Predictions of a model fitted to DFT for possibly hypothetical materials

| crystal | symmetry | system | method | IP [eV] |
|---|---|---|---|---|
| Cs<sub>2</sub>F<sub>7</sub>Tc(011) slab | C2/c | - | ML-r²SCAN+D4 | 6.0 |
| Ba2MgMoO6 | Fm-3m | (331) surface | ML-r2SCAN | 5.0 |
| K4NaGa2CuSe2S4 | P-1 | (121) surface | ML-r2SCAN | 3.7 |
| CsNb<sub>3</sub>O<sub>7</sub>(010) slab | Pnma | - | ML-r2SCAN | 2.1 |